Values estimated by a neural network for real and hypothetical materials

Crystal & Space group & Functional & Sunlight absorbed by an opaque piece [%] \\
\hline
tetragonal La$_5$S$_2$Sb & I4/mcm & ML-DFT-r2SCAN & 45 \\
hexagonal Ti$_{12}$As$_7$ & P$\bar{6}$ & ML-DFT-r2SCAN & 43 \\
rhombohedral Rb$_2$PaTe$_3$O$_{12}$ & R$\bar{3}$m & ML-DFT-r2SCAN & 80 \\
rhombohedral Mn$_{16}$BeNi$_7$As$_8$P$_8$ & R$\bar{3}$m & ML-DFT-r2SCAN & 49 \\
rhombohedral TiMoC$_2$ & R$\bar{3}$m & ML-DFT-r2SCAN & 43 \\
tetragonal Sr$_6$Ca$_7$Ag$_4$PtAu$_2$ & P$\bar{4}$m2 & ML-DFT-r2SCAN & 32 \\
Zn3AuSb2 & Cmc21 & ML-DFT-r2SCAN & 45 \\
orthorhombic Sc$_2$MgGa$_3$ & Fmmm & ML-DFT-r2SCAN & 44 \\